## Al$_{0.4375}$Ga$_{0.5625}$As$_{0.5}$P$_{0.5}$/Al$_{0.4375}$Ga$_{0.5625}$As$_{0.75}$Sb$_{0.25}$ heterostructure on a (001) GaAs substrate
ML-HSE06 with spin–orbit coupling results
remark: this method failed a lab check
valence band step from Al$_{0.4375}$Ga$_{0.5625}$As$_{0.75}$Sb$_{0.25}$ to Al$_{0.4375}$Ga$_{0.5625}$As$_{0.5}$P$_{0.5}$: -0.6 eV

## GaAs0.3125Sb0.6875/In0.125Ga0.875As0.6875P0.3125 on In0.375Al0.625As(001)
ML-HSE06 with spin–orbit coupling results
remark: this method failed a lab check
valence band step from In$_{0.125}$Ga$_{0.875}$As$_{0.6875}$P$_{0.3125}$ to GaAs$_{0.3125}$Sb$_{0.6875}$: 0.6 eV

## Al0.8125Ga0.1875P/Al0.75Ga0.25As0.8125P0.1875 on GaAs(110)
ML-HSE06 with spin–orbit coupling results
remark: this method failed a lab check
valence band step from Al$_{0.75}$Ga$_{0.25}$As$_{0.8125}$P$_{0.1875}$ to Al$_{0.8125}$Ga$_{0.1875}$P: -0.3 eV

## In$_{0.8125}$Ga$_{0.1875}$As/Zn$_{0.625}$Cd$_{0.375}$S$_{0.0625}$Se$_{0.9375}$ heterostructure on a (110) InP substrate
ML-HSE06 with spin–orbit coupling results
remark: this method failed a lab check
valence band step from Zn$_{0.625}$Cd$_{0.375}$S$_{0.0625}$Se$_{0.9375}$ to In$_{0.8125}$Ga$_{0.1875}$As: 1.0 eV

## Al$_{0.25}$Ga$_{0.75}$P/In$_{0.625}$Ga$_{0.375}$P heterostructure on a (001) GaAs substrate
ML-HSE06 with spin–orbit coupling results
remark: this method failed a lab check
valence band step from In$_{0.625}$Ga$_{0.375}$P to Al$_{0.25}$Ga$_{0.75}$P: 0.0 eV

## AlSb/Al0.625Ga0.375As0.25Sb0.75 on GaSb(001)
ML-HSE06 with spin–orbit coupling results
remark: this method failed a lab check
valence band step from Al$_{0.625}$Ga$_{0.375}$As$_{0.25}$Sb$_{0.75}$ to AlSb: -0.1 eV

## In$_{0.4375}$Ga$_{0.5625}$P/GaAs$_{0.5625}$P$_{0.4375}$ heterostructure on a (001) GaAs substrate
ML-HSE06 with spin–orbit coupling results
remark: this method failed a lab check
valence band step from GaAs$_{0.5625}$P$_{0.4375}$ to In$_{0.4375}$Ga$_{0.5625}$P: -0.3 eV

## GaAs/In$_{0.1875}$Al$_{0.8125}$As$_{0.75}$Sb$_{0.25}$ heterostructure on a (001) GaAs substrate
ML-HSE06 with spin–orbit coupling results
remark: this method failed a lab check
valence band step from In$_{0.1875}$Al$_{0.8125}$As$_{0.75}$Sb$_{0.25}$ to GaAs: -0.1 eV

## InAs/Al$_{0.1875}$Ga$_{0.8125}$As heterostructure on a (001) In$_{0.6875}$Al$_{0.3125}$As substrate
ML-HSE06 with spin–orbit coupling results
remark: this method failed a lab check
valence band step from Al$_{0.1875}$Ga$_{0.8125}$As to InAs: 0.0 eV

## InAs/In0.25Al0.75Sb on GaSb(001)
ML-HSE06 with spin–orbit coupling results
remark: this method failed a lab check
valence band step from In$_{0.25}$Al$_{0.75}$Sb to InAs: -0.4 eV

## Cd$_{0.8125}$Mg$_{0.1875}$Te/CdTe heterostructure on a (110) CdSe$_{0.5}$Te$_{0.5}$ substrate
ML-HSE06 with spin–orbit coupling results
remark: this method failed a lab check
valence band step from CdTe to Cd$_{0.8125}$Mg$_{0.1875}$Te: -0.1 eV

## In$_{0.75}$Al$_{0.25}$As/CdS$_{0.6875}$Te$_{0.3125}$ heterostructure on a (001) ZnTe substrate
ML-HSE06 with spin–orbit coupling results
remark: this method failed a lab check
valence band step from CdS$_{0.6875}$Te$_{0.3125}$ to In$_{0.75}$Al$_{0.25}$As: 0.5 eV

## In$_{0.3125}$Ga$_{0.6875}$As$_{0.1875}$Sb$_{0.8125}$/GaSb heterostructure on a (110) AlSb substrate
ML-HSE06 with spin–orbit coupling results
remark: this method failed a lab check
valence band step from GaSb to In$_{0.3125}$Ga$_{0.6875}$As$_{0.1875}$Sb$_{0.8125}$: -0.1 eV

## In$_{0.1875}$Al$_{0.625}$Ga$_{0.1875}$As$_{0.5}$P$_{0.5}$/Ge heterostructure on a (110) AlAs$_{0.875}$Sb$_{0.125}$ substrate
ML-HSE06 with spin–orbit coupling results
remark: this method failed a lab check
valence band step from Ge to In$_{0.1875}$Al$_{0.625}$Ga$_{0.1875}$As$_{0.5}$P$_{0.5}$: -1.2 eV

## Al0.5Ga0.5Sb/In0.125Ga0.875Sb on InAs(001)
ML-HSE06 with spin–orbit coupling results
remark: this method failed a lab check
valence band step from In$_{0.125}$Ga$_{0.875}$Sb to Al$_{0.5}$Ga$_{0.5}$Sb: -0.3 eV

## InAs/InAs$_{0.625}$P$_{0.1875}$Sb$_{0.1875}$ heterostructure on a (110) InAs$_{0.625}$P$_{0.375}$ substrate
ML-HSE06 with spin–orbit coupling results
remark: this method failed a lab check
valence band step from InAs$_{0.625}$P$_{0.1875}$Sb$_{0.1875}$ to InAs: -0.2 eV

## In$_{0.25}$Ga$_{0.75}$As$_{0.4375}$P$_{0.5625}$/GaAs heterostructure on a (001) InP substrate
ML-HSE06 with spin–orbit coupling results
remark: this method failed a lab check
valence band step from GaAs to In$_{0.25}$Ga$_{0.75}$As$_{0.4375}$P$_{0.5625}$: -0.2 eV

## MgS/In$_{0.5625}$Al$_{0.4375}$As$_{0.1875}$P$_{0.8125}$ heterostructure on a (001) In$_{0.125}$Al$_{0.875}$As substrate
ML-HSE06 with spin–orbit coupling results
remark: this method failed a lab check
valence band step from In$_{0.5625}$Al$_{0.4375}$As$_{0.1875}$P$_{0.8125}$ to MgS: -2.0 eV

## Si$_{0.125}$Ge$_{0.75}$Sn$_{0.125}$/MgS heterostructure on a (001) Si$_{0.71875}$Ge$_{0.28125}$ substrate
ML-HSE06 with spin–orbit coupling results
remark: this method failed a lab check
valence band step from MgS to Si$_{0.125}$Ge$_{0.75}$Sn$_{0.125}$: 2.5 eV

## GaAs0.8125P0.1875/GaAs on In0.5Al0.5P(001)
ML-HSE06 with spin–orbit coupling results
remark: this method failed a lab check
valence band step from GaAs to GaAs$_{0.8125}$P$_{0.1875}$: 0.0 eV

## CdSe/InSb heterostructure on a (001) ZnTe substrate
ML-HSE06 with spin–orbit coupling results
remark: this method failed a lab check
valence band step from InSb to CdSe: -1.7 eV

## In$_{0.4375}$Ga$_{0.5625}$P/In$_{0.375}$Al$_{0.625}$As$_{0.25}$P$_{0.75}$ heterostructure on a (001) GaP substrate
ML-HSE06 with spin–orbit coupling results
remark: this method failed a lab check
valence band step from In$_{0.375}$Al$_{0.625}$As$_{0.25}$P$_{0.75}$ to In$_{0.4375}$Ga$_{0.5625}$P: 0.1 eV

## GaAs0.0625Sb0.9375/AlSb on AlP0.5Sb0.5(001)
ML-HSE06 with spin–orbit coupling results
remark: this method failed a lab check
valence band step from AlSb to GaAs$_{0.0625}$Sb$_{0.9375}$: 0.4 eV

## In$_{0.25}$Ga$_{0.75}$As$_{0.6875}$Sb$_{0.3125}$/In$_{0.625}$Al$_{0.25}$Ga$_{0.125}$P heterostructure on a (001) InP substrate
ML-HSE06 with spin–orbit coupling results
remark: this method failed a lab check
valence band step from In$_{0.625}$Al$_{0.25}$Ga$_{0.125}$P to In$_{0.25}$Ga$_{0.75}$As$_{0.6875}$Sb$_{0.3125}$: 0.8 eV